1. monolayer PdS2 on Sb(0001): ML-r2SCAN+rVV10 unrelaxed work of adhesion 0.30 J/m^2
2. ML h-BN/Ir(111) interface: ML-r2SCAN+rVV10 unrelaxed work of adhesion 0.44 J/m^2
3. ML HfS2/Sn(101) interface: ML-r2SCAN+rVV10 unrelaxed work of adhesion 0.39 J/m^2
4. ML WS2/ZrSiS interface: ML-r2SCAN+rVV10 unrelaxed work of adhesion 0.30 J/m^2
5. monolayer MoSe2 on RuO2(110): ML-r2SCAN+rVV10 unrelaxed work of adhesion 0.42 J/m^2
6. ML BiOBr/VSe2 interface: ML-r2SCAN+rVV10 unrelaxed work of adhesion 0.24 J/m^2
7. monolayer SnSe on RuO2(110): ML-r2SCAN+rVV10 unrelaxed work of adhesion 1.81 J/m^2
8. ML PtS2/Nb(110) interface: ML-r2SCAN+rVV10 unrelaxed work of adhesion 5.05 J/m^2
9. monolayer GaTe on Ca2N: ML-r2SCAN+rVV10 unrelaxed work of adhesion 1.48 J/m^2
10. monolayer PbI2 on PdBi2: ML-r2SCAN+rVV10 unrelaxed work of adhesion 0.22 J/m^2
11. monolayer PtS2 on RuO2(110): ML-r2SCAN+rVV10 unrelaxed work of adhesion 0.42 J/m^2
12. ML phosphorene/TiN(100) interface: ML-r2SCAN+rVV10 unrelaxed work of adhesion 0.93 J/m^2
13. monolayer PtSe2 on NbS2: ML-r2SCAN+rVV10 unrelaxed work of adhesion 0.32 J/m^2
14. ML GaSe/NiAl(110) interface: ML-r2SCAN+rVV10 unrelaxed work of adhesion 0.32 J/m^2
15. ML PtTe2/Os(0001) interface: ML-r2SCAN+rVV10 unrelaxed work of adhesion 1.83 J/m^2
16. ML BiOBr/Ru(0001) interface: ML-r2SCAN+rVV10 unrelaxed work of adhesion 0.61 J/m^2